# A fitted model's guesses for known or invented materials (not first-principles results)

ML-r2SCAN meta-GGA gives the largely disordered Lu₃Nb–amorphous HfO₂ interface (remark: a learned potential made the glass) an unrelaxed work of separation of 4.6 J m⁻². ML-r2SCAN meta-GGA predicts that the crystalline WYN₂–amorphous HfO₂ interface (remark: a learned potential made the glass) has an unrelaxed work of separation of 2.3 J m⁻². ML-r2SCAN meta-GGA predicts that the crystalline Pd₃Hf–amorphous HfO₂ interface (remark: a learned potential made the glass) has an unrelaxed work of separation of 2.8 J m⁻². ML-r2SCAN meta-GGA predicts that the crystalline Ag₃Mg–amorphous HfSiO₄ interface (remark: a learned potential made the glass) has an unrelaxed work of separation of 0.9 J m⁻². ML-r2SCAN meta-GGA gives the crystalline Pd₃Ir–amorphous ZrO₂ interface (remark: a learned potential made the glass) an unrelaxed work of separation of 1.3 J m⁻². ML-r2SCAN meta-GGA predicts that the AlRe–amorphous HfSiO₄ interface (remark: a learned potential made the glass) has an unrelaxed work of separation of 1.3 J m⁻². ML-r2SCAN meta-GGA predicts that the PtCd–amorphous HfO₂ interface (remark: a learned potential made the glass) has an unrelaxed work of separation of 1.1 J m⁻². ML-r2SCAN meta-GGA predicts that the W₃Si–amorphous HfSiO₄ interface, with 2 interfacial O atoms per nm² (remark: a learned potential made the glass) has an unrelaxed work of separation of 1.5 J m⁻². ML-r2SCAN meta-GGA gives the crystalline Re–amorphous HfO₂ interface, with 4.5 interfacial O atoms per nm² (remark: a learned potential made the glass) an unrelaxed work of separation of 2.0 J m⁻². ML-r2SCAN meta-GGA gives the crystalline La₃Sb–amorphous HfO₂ interface (remark: a learned potential made the glass) an unrelaxed work of separation of 3.1 J m⁻². ML-r2SCAN meta-GGA gives the V₃Hf–amorphous SiO₂ interface (remark: a learned potential made the glass) an unrelaxed work of separation of 2.8 J m⁻². ML-r2SCAN meta-GGA predicts that the Zr₃Mg–amorphous HfO₂ interface (remark: a learned potential made the glass) has an unrelaxed work of separation of 2.7 J m⁻². ML-r2SCAN meta-GGA predicts that the WZr–amorphous ZrO₂ interface (remark: a learned potential made the glass) has an unrelaxed work of separation of 3.8 J m⁻². ML-r2SCAN meta-GGA predicts that the Pb₃Fe–amorphous ZrO₂ interface, with 4.5 interfacial O atoms per nm² (remark: a learned potential made the glass) has an unrelaxed work of separation of 2.0 J m⁻². ML-r2SCAN meta-GGA gives the GaZr–amorphous HfO₂ interface (remark: a learned potential made the glass) an unrelaxed work of separation of 2.3 J m⁻². ML-r2SCAN meta-GGA predicts that the crystalline Ti₃MoN₄–amorphous HfO₂ interface (remark: a learned potential made the glass) has an unrelaxed work of separation of 1.9 J m⁻². ML-r2SCAN meta-GGA predicts that the crystalline MgNb–amorphous ZrO₂ interface, with 7 interfacial O atoms per nm² (remark: a learned potential made the glass) has an unrelaxed work of separation of 3.2 J m⁻². ML-r2SCAN meta-GGA gives crystalline TaZrN2 on amorphous Al2O3 (remark: a learned potential made the glass) an unrelaxed work of separation of 1.1 J m⁻². ML-r2SCAN meta-GGA gives the crystalline Ni₃Al–amorphous HfO₂ interface, with 4.5 interfacial O atoms per nm² (remark: a learned potential made the glass) an unrelaxed work of separation of 3.2 J m⁻². ML-r2SCAN meta-GGA gives Ti3Pt on amorphous SiO2 (remark: a learned potential made the glass) an unrelaxed work of separation of 2.8 J m⁻². ML-r2SCAN meta-GGA gives the Tc₃Zr–amorphous HfO₂ interface (remark: a learned potential made the glass) an unrelaxed work of separation of 3.1 J m⁻². ML-r2SCAN meta-GGA predicts that Sb3Zr on amorphous ZrO2 with 2 O/nm² between them (remark: a learned potential made the glass) has an unrelaxed work of separation of 2.3 J m⁻². ML-r2SCAN meta-GGA gives the Lu₃In–amorphous Al₂O₃ interface (remark: a learned potential made the glass) an unrelaxed work of separation of 3.5 J m⁻². ML-r2SCAN meta-GGA gives the crystalline Ru₃Ir–amorphous HfO₂ interface (remark: a learned potential made the glass) an unrelaxed work of separation of 1.5 J m⁻².